None of the values below was calculated or measured; each is a machine-learned estimate of what the named method would yield. Some random noise has been added.

Based on surrogate r2SCAN+rVV10, the relaxed interfacial work of separation for a layer of In(101) on a substrate of baddeleyite-type ZrO2(001) with 14.2 atoms/nm² of Cl sandwiched between them (remark: this method failed a lab check: a work of adhesion's change between two substrates) is estimated at 0.51 J/m².
Surrogate r2SCAN work of adhesion (energy per area to part the interface into relaxed surfaces, leaving the impurity where the energy is lower) for Re(0001)/PdSi(011) (MnP structure) with S at an areal density of 12.8 nm^-2 between film and substrate (remark: not checked against measurements): 0.32 J/m2.
Within the surrogate r2SCAN+rVV10 approximation, the relaxed separation energy per unit area for Ag(111) in contact with MoO2(010) (tugarinovite structure) across an interface containing 1.9e14 atoms/cm² of F (remark: this method has passed no lab check, and failed one on pairs that react) takes the value 1.0 J/m2.
Surrogate r2SCAN+rVV10 impurity-modified work of separation for Pt(001) in contact with Re-ended rhenium diboride-type ReB2(0001) across an interface containing 6.9e14 S atoms per square centimetre (remark: this method has passed no lab check, and failed one on pairs that react): about 1.7 J/m².
For the impurity-modified work of separation for an interface holding 1.1e15 S atoms per square centimetre between Rh(001) and 4H-type SiC(10-10) (remark: not checked against measurements), the surrogate r2SCAN value is about 0.8 J/m².
Property: relaxed separation energy per unit area; system: the TiAl(101)-on-Hf-ended orthorhombic perovskite-type SrHfO3(101) interface carrying O at a dose of 1.3e15 cm^-2 (remark: not checked against measurements); surrogate r2SCAN value: 1.55 J/m2.
Method: surrogate r2SCAN; property: relaxed film-substrate work of separation; structure: the Ir(111)/Sr-ended SrHfO3(010) (orthorhombic perovskite structure) boundary decorated with P at an areal density of 10.0 nm^-2 (remark: not checked against measurements); value: 0.4 J/m².
Going by surrogate r2SCAN, the relaxed work of separation (impurity left on the energetically preferred surface) for Ir(111) in contact with CuAl2-type Ni2B(101) across an interface containing an amount of S equivalent to 0.57 ML (remark: not checked against measurements) should be about 1.4 J/m2.
Evaluating the film-substrate work of separation (including relaxation, with the impurity remaining on the surface where it is more stable) for Au(111) in contact with Mo-ended CuAl2-type Mo2B(001) across an interface containing O impurities at 1.2e15 cm⁻² (remark: not checked against measurements) with surrogate r2SCAN gives 0.2 J/m2.
The work of separation that surrogate r2SCAN+rVV10 assigns to Cu(111)/Si-ended La2SiO5(010) (X1 oxyorthosilicate structure) with C at a dose of 3.2e14 cm^-2 between film and substrate (remark: this method failed a lab check: a work of adhesion's change between two substrates) is 0.8 J/m².
The short answer is that the surrogate r2SCAN+rVV10 film-substrate work of separation (including relaxation, with the impurity remaining on the surface where it is more stable) for N-ended ε-TaN-type TaN(11-21) coated with W(110), with 1.1e15 C atoms per square centimetre at the boundary (remark: this method has passed no lab check, and failed one on pairs that react) is 3.03 J/m².
Within surrogate r2SCAN+rVV10, the relaxed work of separation (impurity left on the energetically preferred surface) for Mo(110) bonded to CrB-type NbB(010) with 12.0 atoms/nm² of Cl in between (remark: this method has passed no lab check, and failed one on pairs that react) comes to 1.7 J/m2.
